Machine-learning estimates, not calculations

## HoMg(100) (Pm-3m)/LaTe(100) (Fm-3m)
estimated r²SCAN+rVV10 results
ideal work of separation (W_sep): 1.3 J/m^2

## Tl(0001) on Ni2Si(101) (Co2Si structure)
estimated r²SCAN+rVV10 results
remark: this method has passed no lab check, and failed one on pairs that react
separation work: 1.7 J/m^2

## Fdd2 Ag2O3(110) on P63/mmc WSe2(0001)
estimated r²SCAN+rVV10 results
ideal work of separation (W_sep): 0.8 J/m^2

## Ag(100) (Fm-3m)/FeRh(110) (Pm-3m)
estimated r²SCAN+rVV10 results
ideal work of separation (W_sep): 2.8 J/m^2

## NaCl(100) (Fm-3m)/Ba3As2O8(01-12) (R-3m)
estimated r²SCAN+rVV10 results
ideal work of separation (W_sep): 0.5 J/m^2

## Cd(0001)/KTaO3(110) interface
estimated r²SCAN+rVV10 results
remark: this method failed a lab check: a work of adhesion's change between two substrates
separation work: 0.5 J/m^2

## LaCuO3(01-12) (R-3c)/Mg3Sb2(0001) (P-3m1)
estimated r²SCAN+rVV10 results
remark: this method failed a lab check: work of separation
ideal work of separation (W_sep): 3.8 J/m^2

## Pb(110) (Fm-3m)/NaBr(100) (Fm-3m)
estimated r²SCAN+rVV10 results
remark: this method failed a lab check: work of separation
ideal work of separation (W_sep): 0.3 J/m^2

## Th(111) (Fm-3m)/CuGaSe2(110) (I-42d)
estimated r²SCAN+rVV10 results
remark: this method failed a lab check: work of separation
ideal work of separation (W_sep): 2.2 J/m^2

## Ti2O3(01-12) (R-3c)/Nb3Si(100) (P42/n)
estimated r²SCAN+rVV10 results
ideal work of separation (W_sep): 3.2 J/m^2

## Fm-3m Rh(111) on Pna21 ZnCl2(110)
estimated r²SCAN+rVV10 results
remark: this method failed a lab check: work of separation
ideal work of separation (W_sep): 0.9 J/m^2

## Mo2B(001) (I4/mcm)/BaTiO3(100) (P4mm)
estimated r²SCAN+rVV10 results
remark: this method failed a lab check: work of separation
ideal work of separation (W_sep): 3.5 J/m^2